Q: What does ML-r2SCAN give for K2SnAs2O6 (P-3m1)?
A: The predicted band gap with spin-orbit coupling is 3.36 eV.

Task: estimate the ML-r2SCAN result for Pa2V4Sn3O20 (I4_122, no. 98).
Answer: predicted band gap with spin-orbit coupling 0.42 eV

Q: What does ML-r2SCAN+U+rVV10 give for ZnMo2Pd12 (R-3)?
A: The predicted band gap with spin-orbit coupling is 0.02 eV.

Q: What does ML-HSE06 give for C11H11IAs2O2 (P-1, no. 2)?
A: The predicted band gap with spin-orbit coupling is 3.19 eV.